compound; symmetry; method; result
Pr2Ta3NbC4; Cm; ML-DFT (PBEsol); incompressibility 165 GPa
hexagonal La4Sn3Ge3Pt2; P6_3/m; ML-r2SCAN meta-GGA; G-modulus 32.2 GPa